Rough figures, taken from calculations and perturbed at random

{"compound": "diamond cubic Si", "system": "Zn-on-Si substitution and the Na_i defect on neighbouring sites", "method": "approximate HSE06", "remark": "at or just beyond a band edge in HSE06", "thermodynamic +1/0 level above the valence band [eV]": -0.3}
{"compound": "hexagonal La2O3", "system": "extra, interstitial O atom", "method": "approximate HSE06", "transition level for 0/-2 relative to the VBM [eV]": 2.53}
{"compound": "orthorhombic Si2N2O", "system": "fluorine atom occupying an oxygen site paired with a V_N vacancy", "method": "approximate HSE06", "remark": "F_O–v_N(0) can rearrange into a lower defect; F_O–v_N can rearrange into a lower defect", "transition level above valence band (+2/0) [eV]": 1.79}
{"compound": "monoclinic HfO2", "system": "C on the O sublattice and the Sr-on-Hf substitution on neighbouring sites", "method": "approximate HSE06", "energy of the -2/-3 transition above the valence band top [eV]": 4.31}
{"compound": "α-Al2O3", "system": "C_O-V_O pair", "method": "approximate HSE06", "remark": "the host may rearrange around C_O–v_O(-2)", "transition level for -1/-2 relative to the VBM [eV]": 5.81}
{"compound": "zircon, ZrSiO4", "system": "P substituting for Si next to P replacing a Si atom", "method": "approximate HSE06", "remark": "some electrons of P_Si–P_Si(-4) may be the host's own; P_Si–P_Si(-4) may not be converged", "transition level above valence band (-2/-4) [eV]": 5.56}
{"compound": "InGaZnO4", "space_group": "P2/m", "system": "nearest-neighbor pair of Zn substituting for Ga and a Hf_In substitution, an ordered alloy", "method": "approximate HSE06", "ε(+1/0) − E_V [eV]": -0.22}
{"compound": "zinc-blende GaAs", "system": "In on Ga's site next to O on As's site", "method": "approximate HSE06", "transition level above valence band (+1/-1) [eV]": 0.89}
{"compound": "quartz (SiO2)", "space_group": "P3221", "system": "complex of Mg substituting for Si and S in place of one O atom", "method": "approximate HSE06", "ε(+2/0) above the valence band maximum [eV]": 3.12}
{"compound": "wurtzite GaN", "space_group": "P63mc", "system": "interstitial Ga", "method": "approximate HSE06", "location of ε(+2/+1) above the valence band edge [eV]": 2.09}
{"compound": "zinc-blende InP", "space_group": "F-43m", "system": "vacancy on the indium site beside zinc on the indium site", "method": "approximate HSE06", "remark": "Zn_In–v_In(0) can rearrange into a lower defect; the host may rearrange around Zn_In–v_In(0); Zn_In–v_In can rearrange into a lower defect", "transition level above valence band (0/-3) [eV]": 1.48}
{"compound": "cubic Sc2O3", "space_group": "Ia-3", "system": "nitrogen atom occupying an oxygen site paired with silicon in place of one scandium atom", "method": "approximate HSE06", "transition level above valence band (0/-2) [eV]": 4.8}
{"compound": "wurtzite AlN", "system": "sulfur in place of one nitrogen atom beside oxygen in place of one nitrogen atom", "method": "approximate HSE06", "energy of the +2/0 transition above the valence band top [eV]": 4.25}
{"compound": "4H-SiC", "system": "complex of a vacancy on the Si site and an O interstitial", "method": "approximate HSE06", "remark": "v_Si–O_i(0) can rearrange into a lower defect; v_Si–O_i can rearrange into a lower defect", "transition level above valence band (0/-1) [eV]": 1.75}
{"compound": "MgO", "space_group": "Fm-3m", "system": "substitutional Ga on the Mg site and a vacancy left by a missing O atom side by side", "method": "approximate HSE06", "E(0/-1) − E_VBM [eV]": 5.44}
{"compound": "rhombohedral LaAlO3", "system": "1NN complex of substitutional Sr on the La site with a vacant O site", "method": "approximate HSE06", "transition level above valence band (0/-1) [eV]": 4.16}